Estimated by a model fitted to DFT

formula & space group & system & functional & result \\
\hline
wurtzite GaN & - & Ge on Ga's site next to Si on N's site & ML-estimated HSE06 & complex binding energy with E_F at mid-gap 1.03 eV \\
MgO & Fm-3m & F_O-Ge_Mg pair & estimated HSE06 & binding energy of the complex formed via F_O(+1) + Ge_Mg(0) → F_O–Ge_Mg(+1) 0.5 eV \\